Surrogate-model predictions

diamond-cubic Ge (space group Fd-3m), one Na atom in an interstitial position and P substituting for Ge side by side; ML-predicted HSE06 (remark: shallow levels aren't counted); transition level for +2/0 relative to the VBM 0.52 eV
zinc-blende SiGe, Cr at an interstitial site and an interstitial O atom side by side, an ordered alloy; ML-estimated HSE06; complex binding energy for total charge +1 0.5 eV
rutile SnO2, As on Sn's site next to Ca on Sn's site; surrogate HSE06; neutral binding energy 3.07 eV
4H-SiC, interstitial F next to interstitial Mn; ML-estimated HSE06; binding energy, neutral complex from neutral partners 3.19 eV